Estimates from a network trained on simulations (not first-principles results):

Within ML-DFT-HSE06, a Mg substitutional on K in SnAgKS3 (Pc) (remark: further charges may be stable) is found to have a charge-state transition level (-1/0) referenced to the VBM of 1.65 eV.
Within ML-DFT-r2SCAN, a neutral S vacancy in Mo2SeS3 (P3m1) (S-rich) is found to have a formation enthalpy of 3.18 eV.
Within ML-r2SCAN+rVV10 with HSE06 band edges, Ru(0001) in contact with Na2O(111) is found to have a φBn of 2.55 eV.
SrBaO2 (R-3m) was studied in ML-r2SCAN, quasi-harmonic to first order, where its mean linear thermal expansion coefficient at 300 K from r2SCAN equals 14.2 ×10⁻⁶ K⁻¹.
A (112) slab of AlNiSc2 (Immm) was studied in ML-DFT-r2SCAN, where its O adsorption energy (r2SCAN) equals -3.11 eV.
Within ML-r2SCAN+rVV10, Bi2AsS2 (C2/m) is found to have a bulk elastic modulus of 40.2 GPa.
the Mg4Ta2O9(0001)/Ba2TiO4(010) heterojunction was studied in ML-r2SCAN+rVV10 with HSE06 band edges, where its VBM of the film relative to the substrate equals -0.59 eV.
Within ML-DFT-r2SCAN, a neutral Fe vacancy in Fe4TmSi2 (Pnnm) (Fe-rich) is found to have a formation enthalpy of 1.70 eV.
Within ML-DFT-r2SCAN, a (001) slab of PrBaSb (I4/mmm) is found to have an electron work function of 1.72 eV.
Pd16Sn10Co5Y24 (P-3m1) was studied in ML-DFT-r2SCAN, where its shear modulus G equals 39.8 GPa.
Within ML-DFT-r2SCAN, LaLi2NaAs2 (P-3m1) (for T = 300 K) is found to have a κL (isotopically pure) of 3.09 W/m·K.
(Al2O3)0.46(TiO2)0.54 glass was studied in ML-r2SCAN with HSE06's shift (remark: a learned potential made the glass; this method failed a lab check), where its estimated optical band gap Eg from the Tauc plot equals 4.27 eV.